crystal & symmetry & system & theory & remark & result \\
\hline
Al0.5Ga0.5As/Al0.25Ga0.75As0.625Sb0.375 on GaAs(001) & - & - & ML-HSE06 + SOC & this method failed a lab check & conduction band offset of Al$_{0.25}$Ga$_{0.75}$As$_{0.625}$Sb$_{0.375}$ with respect to Al$_{0.5}$Ga$_{0.5}$As -0.06 eV \\
YC$_{4}$N$_{2}$H$_{4}$I$_{3}$ & C2/c & - & ML-r2SCAN+rVV10 & - & estimated band-gap energy 2.57 eV \\
As(0001)–1L-BiOI interface & - & - & ML-r2SCAN+rVV10 with HSE06 band edges & this method failed a lab check & Schottky barrier to the conduction band -0.18 eV \\
melt-quenched amorphous (Al$_{2}$O$_{3}$)$_{0.52}$(B$_{2}$O$_{3}$)$_{0.43}$(Ta$_{2}$O$_{5}$)$_{0.05}$ & - & - & ML-r2SCAN+rVV10 & a learned potential made the glass & Young modulus 96 GPa \\
Ba-Ir-Ga compound BaIr$_{2}$Ga$_{2}$ & I4/mmm & Ir_Ga–Ga_Ir double antisite, charge: 0 & ML-r2SCAN & - & E$_{f}$ (close antisite pair) 2.24 eV \\
ZrBi/GaSb(001) stack & - & - & ML-r2SCAN & - & areal energy density of the interface 0.30 J/m^2 \\
TiAl$_{3}$(112)/In$_{2}$Si$_{2}$O$_{7}$(110) stack & - & - & ML-r2SCAN+rVV10 with HSE06 band edges & this method failed a lab check & Schottky barrier to the conduction band 0.38 eV \\
LuSn on amorphous ZrO$_{2}$ & - & - & ML-r2SCAN & a learned potential made the glass & work of adhesion W$_{ad}$ for rigid separation 2.95 J/m^2 \\
AuW on amorphous SiO$_{2}$ & - & - & ML-r2SCAN & a learned potential made the glass; this method failed a lab check & eWF 4.42 eV \\
TaSn2 on Ge(110) & - & - & ML-r2SCAN & - & areal energy density of the interface 0.84 J/m^2 \\
CaPdF$_{6}$(11$\bar{2}$0) on top of SiC$_{2}$N$_{4}$(100) & - & - & ML-r2SCAN+rVV10 & this method failed a lab check & W$_{sep}$ 1.09 J/m^2 \\
PbSr3F8 & Pm-3m & - & ML-HSE06 & - & high-frequency relative permittivity 2.36 \\
Na$_{3}$Sc$_{4}$Cd$_{3}$I$_{18}$F$_{3}$ & P4$_{2}$nm & - & ML-r2SCAN & - & average electron effective mass 3.0 m0 \\
Ir5Pd2 & Ibam & (101) surface & ML-r2SCAN & - & surface energy γ 2.19 J/m^2 \\
Y$_{4}$Si$_{4}$C & P$\bar{3}$1m & - & ML-r2SCAN & without LO-TO splitting & ω$_{max}$(Γ) 671 cm-1 \\
Ca$_{2}$Sb$_{2}$Se$_{6}$ & P2$_{1}$/c & - & ML-r2SCAN & - & low-frequency dielectric constant 28.5 \\
SrLa2Mn2O7 & I4/mmm & - & ML-HSE06 & - & estimated band-gap energy 0.00 eV \\
Pr$_{2}$Mg$_{2}$AlAg$_{3}$Se$_{8}$ & P2$_{1}$2$_{1}$2 & - & ML-r2SCAN & - & low-frequency dielectric constant 15.2 \\
Cs$_{2}$YNpGe$_{3}$Se$_{3}$S$_{13}$ & Cm & - & ML-r2SCAN+rVV10 & - & hole eff. mass 12.9 m0 \\
neodymium yttrium tantalum selenide (Nd2YTaSe4) & C2/c & (20-1) surface plane & ML-RPBE & - & RPBE adsorption energy of N -0.60 eV \\
amorphous Tm$_{2}$O$_{3}$ on Si & - & - & ML-r2SCAN with hybrid band edges & a learned potential made the glass; this method failed a lab check; 4f levels left out & electron barrier height 1.60 eV \\
sodium yttrium magnesium sulfide (NaYMg2S4) & P-3m1 & (0001) surface plane & ML-r2SCAN+rVV10 & - & surface energy γ 0.73 J/m^2 \\
La-Rh-Ga compound La$_{3}$Rh$_{3}$Ga$_{8}$ & Immm & (1 0 0) surface plane & ML-r2SCAN & - & workfunction 3.82 eV \\
ZnCu$_{8}$GeP$_{7}$Ru$_{7}$ & P1 & - & ML-r2SCAN & - & estimated band-gap energy 0.00 eV \\